Estimates, from a fitted model

ML-estimated volume per atom [Å³]:
CuIO2: 17.39
InTe2ClO4: 17.15
P11H2OCl11: 24.4
C2/c Na2Ga2Se5: 25.8
Ba5NbN5: 22.3
I4/m SrLa2IrO6: 14.23
Li2PtCl4: 21.3
Rb10Li2TcSO7: 23.7
NaZnAsO4: 14.01
H8Ge4NCl3Zr: 16.70
Ce2Mn2H10Cl3O4: 12.80
HfH2As2O6: 13.35
Ti1.034Mn0.045Zn0.045Fe0.877H2: 8.18
SrRuF6: 13.12
Cmme KC2O: 16.93
Ag2Au: 16.93
HfGa2Ru: 15.88
CsCuKC4N4: 20.7
Pd5P2: 14.40
Sr3Al2In2: 31.0
WCl2O7: 15.67
Si4P2S4Cl3O4: 22.7
KLi6Zr6Cr: 24.2
(NH4)2TeBr6: 17.97
CeTeGe: 27.3
Hg0.9Cu0.1SO4: 13.23
KSbSe2O7: 15.49
MgCuH8Cl4O4: 12.42
ZnCoFeSbO6: 10.59
LaGdO4: 14.33
P-3m1 ZrSb2O6F2: 13.96
Cs3MoO18: 18.31